To the reader: each result here is what a machine-learned model estimates the named functional would give, not a calculation or measurement. Some random noise has been added.

The ML-predicted r2SCAN data give the work of adhesion (energy per area to part the interface into relaxed surfaces, leaving the impurity where the energy is lower) for a layer of Au(111) on a substrate of Mo-ended Mo3Si(001) (A15 structure) with F at a coverage of 0.40 ML sandwiched between them (remark: not checked against measurements) as 0.77 J/m2.
Modelling a substitutional vanadium atom and the Ag_Ge substitutional defect side by side in Ge (Fd-3m) with ML-predicted HSE06, one finds that the pair binding strength (energy by which the neutral pair lies below its separate neutral constituents) is 0.9 eV.
ML-predicted HSE06 | the defect formed when a vacant Hf site captures interstitial N in HfZrO4 (remark: all defects neutral) | binding energy | 5.1 eV
Property: incremental binding energy (separate cluster and interstitial minus the combined complex, all neutral); system: the defect in germanium made by adding the H interstitial to a vacancy whose nearest neighbours include two Mg; ML-predicted HSE06 value: 1.6 eV.
The short answer is that the ML-predicted HSE06 capture energy (drop in energy on adding one neutral interstitial to the neutral cluster) for the defect in silicon made by adding a single S interstitial to a vacancy whose nearest neighbours include two Se is about 3.72 eV.
Q: What is the ML-predicted r2SCAN segregation energy (energy change on moving the dopant from inside the semiconductor to its most stable interface site) for an interface between Mo3Ge and SiGe(110) containing B occupying one Si site (remark: an idealized interface)? A: -1.3 eV.
In this work, the best-site segregation energy (interface minus semiconductor interior) for the Fe_i defect at an interface site in the V3Si/SiGe(110) stack (remark: an idealized interface) at the ML-predicted r2SCAN level is -2.6 eV.
